Within ML-r2SCAN, La16Ga39Fe6Ni18 (No. 156) is found to have a ρλ product along the best axis of 27.0 ×10⁻¹⁶ Ω m². ScSi5 (No. 12) was studied in ML-r2SCAN, where its ρλ product along the best axis equals 21.8 ×10⁻¹⁶ Ω m². Within ML-r2SCAN+rVV10, lanthanum ditelluride (LaTe2) (No. 63) is found to have a ρλ product along the best axis of 17.2 ×10⁻¹⁶ Ω m². Ni13Pd10Ru2Pt2W2 (No. 1) was studied in ML-r2SCAN, where its ρλ product along the best axis equals 14.7 ×10⁻¹⁶ Ω m². Sr2PdPt4Sn3 (No. 115) was studied in ML-r2SCAN, where its ρλ product along the best axis equals 13.1 ×10⁻¹⁶ Ω m². Within ML-r2SCAN, SrZrNi (No. 129) is found to have a ρλ product along the best axis of 13.1 ×10⁻¹⁶ Ω m². BaTl2ScSe4 (I222) was studied in ML-r2SCAN+rVV10, where its ρλ product along the best axis equals 46.0 ×10⁻¹⁶ Ω m². IrPtZn2 (P4/mmm) was studied in ML-r2SCAN, where its ρλ product along the best axis equals 11.5 ×10⁻¹⁶ Ω m². ORh2Si2 (No. 99) was studied in ML-r2SCAN, where its ρλ product along the best axis equals 17.0 ×10⁻¹⁶ Ω m². Within ML-r2SCAN, CoInGe2 (Cmcm) is found to have a ρλ product along the best axis of 16.2 ×10⁻¹⁶ Ω m². Ta6Nb5Rh (No. 71) was studied in ML-r2SCAN, where its ρλ product along the best axis equals 6.11 ×10⁻¹⁶ Ω m². Within ML-r2SCAN+rVV10, Ta3VS8 (No. 166) is found to have a ρλ product along the best axis of 22.3 ×10⁻¹⁶ Ω m². Sc8PtCu2 (No. 12) was studied in ML-r2SCAN, where its ρλ product along the best axis equals 38.1 ×10⁻¹⁶ Ω m². Within ML-r2SCAN, B8Ni2Pd (No. 12) is found to have a ρλ product along the best axis of 13.6 ×10⁻¹⁶ Ω m². TaPd4Au3 (No. 12) was studied in ML-r2SCAN, where its ρλ product along the best axis equals 14.3 ×10⁻¹⁶ Ω m². Sc3Ir2PdZn3 (No. 189) was studied in ML-r2SCAN, where its ρλ product along the best axis equals 11.4 ×10⁻¹⁶ Ω m². Bi3AsS2 (Immm) was studied in ML-r2SCAN, where its ρλ product along the best axis equals 11.6 ×10⁻¹⁶ Ω m². Ta2MnCu4Si4 (No. 71) was studied in ML-r2SCAN, where its ρλ product along the best axis equals 22.5 ×10⁻¹⁶ Ω m². Within ML-r2SCAN, BaPt2GaSi (P4/nmm) is found to have a ρλ product along the best axis of 10.7 ×10⁻¹⁶ Ω m². Within ML-r2SCAN, Zr10In6Fe21Si2Ir (No. 166) is found to have a ρλ product along the best axis of 23.7 ×10⁻¹⁶ Ω m². Sr2Ir4Ni3Sn (P-4m2) was studied in ML-r2SCAN, where its ρλ product along the best axis equals 15.7 ×10⁻¹⁶ Ω m². HfZr2BiIr2Ga3 (Amm2) was studied in ML-r2SCAN, where its ρλ product along the best axis equals 18.9 ×10⁻¹⁶ Ω m². Within ML-r2SCAN, Gd3Mg4 (No. 139) is found to have a ρλ product along the best axis of 18.7 ×10⁻¹⁶ Ω m². MoCo3 (No. 194) was studied in ML-r2SCAN, where its ρλ product along the best axis equals 15.0 ×10⁻¹⁶ Ω m². Sm4Gd6Zn34Co3Si12Rh3 (No. 38) was studied in ML-r2SCAN, where its ρλ product along the best axis equals 24.6 ×10⁻¹⁶ Ω m². Within ML-r2SCAN, Ir2Al (Pnma) is found to have a ρλ product along the best axis of 12.1 ×10⁻¹⁶ Ω m². CaZrGa4B8 (P4/mmm) was studied in ML-r2SCAN, where its ρλ product along the best axis equals 15.3 ×10⁻¹⁶ Ω m². Within ML-r2SCAN, Nb2VRe3 (No. 51) is found to have a ρλ product along the best axis of 11.1 ×10⁻¹⁶ Ω m². BaPdGe3 (No. 107) was studied in ML-r2SCAN+rVV10, where its ρλ product along the best axis equals 14.0 ×10⁻¹⁶ Ω m². Within ML-r2SCAN, Ti4CuC2Se (No. 187) is found to have a ρλ product along the best axis of 15.0 ×10⁻¹⁶ Ω m². diniobium nitride (Nb2N) (No. 12) was studied in ML-r2SCAN, where its ρλ product along the best axis equals 10.4 ×10⁻¹⁶ Ω m². YAlSb (No. 129) was studied in ML-r2SCAN, where its ρλ product along the best axis equals 16.6 ×10⁻¹⁶ Ω m².